# A fitted model's guesses for possibly hypothetical materials (not simulated directly)

formula  space group  case  theory  remark  result
NaInO2 (sodium indium oxide)  R-3m, rhombohedral  point defect V(O)  ML-hybrid DFT (HSE06)  further charges may be stable  trap level E_t − E_v (0/+) 2.78 eV
BiInSi2Te6  R3, rhombohedral  point defect V(In)  ML-r2SCAN+rVV10 with HSE06 band edges  further charges may be stable  trap level E_t − E_v (−/0) 0.14 eV